Machine-learning estimates, not calculations

As on O's site next to K on Zn's site in wurtzite ZnO (P63mc) was studied in ML-estimated DFT-HSE06, where its pair binding energy (energy released on pairing) for As<sub>O</sub><sup>2+</sup> + K<sub>Zn</sub><sup>+</sup> -> (As<sub>O</sub>-K<sub>Zn</sub>)<sup>3+</sup> equals 3.57 eV.
Ca substituting for Ga complexed with interstitial Mn in gallium phosphide was studied in ML-estimated DFT-HSE06, where its pair binding energy (energy released on pairing) for Ca<sub>Ga</sub><sup>-</sup> + Mn<sub>i</sub><sup>0</sup> -> (Ca<sub>Ga</sub>-Mn<sub>i</sub>)<sup>-</sup> equals 0.23 eV.
Within surrogate DFT-HSE06, interstitial C complexed with interstitial Cr in silicon is found to have a pair binding energy (energy released on pairing) for neutral pair from neutral constituents of 2.21 eV.
Within ML-predicted DFT-r2SCAN, Mn hopping between interstitial positions in indium phosphide (neutral charge state) is found to have a migration barrier of 0.65 eV.
Al on Ge's site next to Mg on Ge's site in α-quartz GeO2 (P3121) was studied in ML-DFT-HSE06 (remark: shallow levels aren't counted), where its (2+/+) defect level above the top of the valence band equals 0.37 eV.
Within estimated DFT-r2SCAN, vacancy-mediated Be diffusion on the Ca sublattice in fluorite-type calcium fluoride (Fm-3m) (2- charge state) is found to have a migration barrier of 1.42 eV.
Within ML-predicted DFT-HSE06, Al substituting for Y complexed with C substituting for O in cubic yttrium oxide (remark: shallow levels aren't counted) is found to have a (+/0) defect level above the top of the valence band of 3.51 eV.
Within surrogate DFT-HSE06, Co substituting for Si complexed with Cu substituting for Si in zincblende SiGe (F-43m) (alloy in an ordered configuration) is found to have a pair binding energy (energy released on pairing) for Co<sub>Si</sub><sup>-</sup> + Cu<sub>Si</sub><sup>-</sup> -> (Co<sub>Si</sub>-Cu<sub>Si</sub>)<sup>2-</sup> of 0.15 eV.
Within surrogate DFT-HSE06, Be substituting for Al complexed with interstitial Cr in aluminum arsenide (remark: shallow levels aren't counted) is found to have a (0/−) defect level above the top of the valence band of 1.9 eV.
C substituting for Si complexed with Li substituting for Si in alpha-quartz silica was studied in ML-estimated DFT-HSE06, where its pair binding energy (energy released on pairing) for Fermi level at the conduction band minimum equals 0.48 eV.
Zn hopping between interstitial positions in tetragonal zirconia (P4<sub>2</sub>/nmc) (2+ charge state) was studied in surrogate DFT-r2SCAN, where its migration barrier equals 1.71 eV.
Within surrogate DFT-HSE06, N substituting for O complexed with interstitial Fe in β-gallium oxide (remark: shallow levels aren't counted) is found to have a (+/0) defect level below the bottom of the conduction band of 1.41 eV.
Within ML-estimated DFT-HSE06, Se on N's site next to Si on B's site in BN (F-43m) is found to have a pair binding energy (energy released on pairing) for neutral pair from neutral constituents of 2.19 eV.
Interstitial F next to interstitial Na in diamond-cubic Ge (Fd-3m) was studied in ML-predicted DFT-HSE06, where its pair binding energy (energy released on pairing) for neutral pair from neutral constituents equals 1.28 eV.
Within surrogate DFT-HSE06, interstitial Be complexed with interstitial Cl in gallium arsenide (remark: shallow levels aren't counted) is found to have a (+/−) defect level above the top of the valence band of 1.27 eV.
Se substituting for N complexed with a vacant Si site in β-silicon nitride was studied in ML-DFT-HSE06, where its pair binding energy (energy released on pairing) for Fermi level in the middle of the gap equals 4.24 eV.
Within ML-predicted DFT-HSE06, Sc substituting for Hf complexed with Ta substituting for Zr in monoclinic HZO (Pc) (alloy in an ordered configuration) is found to have a pair binding energy (energy released on pairing) for Sc<sub>Hf</sub><sup>-</sup> + Ta<sub>Zr</sub><sup>3-</sup> -> (Sc<sub>Hf</sub>-Ta<sub>Zr</sub>)<sup>4-</sup> of -0.27 eV.
Within ML-estimated DFT-r2SCAN, vacancy-mediated In diffusion on the C sublattice in rocksalt tantalum carbide (Fm-3m) is found to have a migration barrier of 4.53 eV.
Within estimated DFT-HSE06, Li substituting for Ga complexed with Y substituting for Ga in gallium nitride (remark: shallow levels aren't counted) is found to have a (+/0) defect level below the bottom of the conduction band of 3.09 eV.
Br substituting for O complexed with interstitial H in zircon (ZrSiO<sub>4</sub>) was studied in ML-predicted DFT-HSE06, where its pair binding energy (energy released on pairing) for Br<sub>O</sub><sup>-</sup> + H<sub>i</sub><sup>-</sup> -> (Br<sub>O</sub>-H<sub>i</sub>)<sup>2-</sup> equals 0.09 eV.
Within ML-predicted DFT-r2SCAN, vacancy-mediated Sn diffusion on the Nb sublattice in niobium is found to have a migration barrier of 1.08 eV.
Si on O's site next to interstitial Li in rutile TiO2 (P42/mnm) was studied in ML-predicted DFT-HSE06, where its pair binding energy (energy released on pairing) for Si<sub>O</sub><sup>4+</sup> + Li<sub>i</sub><sup>+</sup> -> (Si<sub>O</sub>-Li<sub>i</sub>)<sup>5+</sup> equals 0.13 eV.
Within ML-DFT-HSE06, vacancy-mediated Au diffusion on the Si sublattice in 3C-silicon carbide (F-43m) (1+ charge state) is found to have a migration barrier of 5.01 eV.
Ba substituting for Sn complexed with interstitial H in tetragonal rutile tin dioxide was studied in surrogate DFT-HSE06 (remark: shallow levels aren't counted), where its (+/0) defect level below the bottom of the conduction band equals 2.07 eV.